Surrogate-model predictions

estimated HSE06 gives the Fe$_{\mathrm{Zr}}$–Re$_{\mathrm{Hf}}$ center in hafnium zirconate (HfZrO$_{4}$) (Pc) (ordered alloy) (remark: shallow levels aren't counted) a (2−/3−) charge transition level above the VBM of 4.8 eV. surrogate HSE06 gives the C$_{\mathrm{O}}$–H$_{\mathrm{i}}$ center in zircon (ZrSiO$_{4}$) (remark: shallow levels aren't counted) a (+/0) charge transition level above the VBM of 2.84 eV. ML-estimated HSE06 predicts that Mg on Si's site next to Mg on Si's site in zinc-blende SiGe (F-43m) (an ordered alloy) (remark: shallow levels aren't counted) has a (−/2−) charge transition level above the VBM of 0.32 eV. ML-predicted HSE06 predicts that the Mo$_{\mathrm{Ga}}$–Mo$_{\mathrm{Ga}}$ center in cubic gallium monoarsenide (remark: shallow levels aren't counted) has a (0/−) charge transition level above the VBM of 1.21 eV.